Surrogate-model predictions

Calculations on Pbam Ru₅Si₃(110)/P2₁3 ZrOS(110) with ML-estimated r²SCAN+rVV10 (remark: this method failed a lab check: work of separation) yield a W_sep of 2 J/m^2.

Calculations on Cmcm SrSn(010)/P6̄m2 WN(0001) with ML-estimated r²SCAN+rVV10 yield a W_sep of 2.7 J/m^2.

Calculations on Pa3̄ CuS₂(110)/P3̄m1 CaI₂(0001) with ML-estimated r²SCAN+rVV10 (remark: this method failed a lab check: work of separation) yield a W_sep of 0.2 J/m^2.

With ML-estimated r²SCAN+rVV10, we obtain for Fm3̄m Au(100)/I4̄2d CuGaSe₂(110) (remark: this method failed a lab check: work of separation) a W_sep of 1.1 J/m^2.

Calculations on P2₁/m Pt₆Si₅(001)/Cmcm ZrTe₅(010) with ML-estimated r²SCAN+rVV10 yield a W_sep of 0.8 J/m^2.

With ML-estimated r²SCAN+rVV10, we obtain for CuPd(110) deposited on MgCO₃(101̄4) (calcite structure) (remark: this method failed a lab check: a work of adhesion's change between two substrates) a W_sep of 0.6 J/m^2.

With ML-estimated r²SCAN+rVV10, we obtain for Fm3̄m Ni(110)/Pm3̄m ScAl₃(100) a W_sep of 4.3 J/m^2.

Calculations on Pm3̄m YbHg(100)/I4/mmm In(110) with ML-estimated r²SCAN+rVV10 yield a W_sep of 1.9 J/m^2.

With ML-estimated r²SCAN+rVV10, we obtain for Cmmm Ta₅B₆(010)/P3̄m1 NiTe₂(0001) a W_sep of 1.8 J/m^2.

Calculations on Im3̄m V(110)/Cmcm ZrTe₅(021) with ML-estimated r²SCAN+rVV10 yield a W_sep of 2.2 J/m^2.

With ML-estimated r²SCAN+rVV10, we obtain for Be(0001) deposited on NbB(111) (CrB structure) (remark: this method has passed no lab check, and failed one on pairs that react) a W_sep of 3.7 J/m^2.

Calculations on P4/mmm NbRu(111)/Pna2₁ ZnGeN₂(010) with ML-estimated r²SCAN+rVV10 (remark: this method failed a lab check: work of separation) yield a W_sep of 3.6 J/m^2.

Calculations on I4/m Zr5Te4(100) on Fm-3m Ca(110) with ML-estimated r²SCAN+rVV10 yield a W_sep of 1.1 J/m^2.

With ML-estimated r²SCAN+rVV10, we obtain for R3̄m Ti₅Al₂C₃(0001)/I4̄2d CuGaTe₂(103) (remark: this method failed a lab check: work of separation) a W_sep of 2.9 J/m^2.

With ML-estimated r²SCAN+rVV10, we obtain for P63/mmc Zr2InN(0001) on P42/mnm TiO2(101) (remark: this method failed a lab check: work of separation) a W_sep of 3.3 J/m^2.

Calculations on Ni(001) deposited on CaMoO₄(112) (scheelite structure) with ML-estimated r²SCAN+rVV10 (remark: this method failed a lab check: a work of adhesion's change between two substrates) yield a W_sep of 1.2 J/m^2.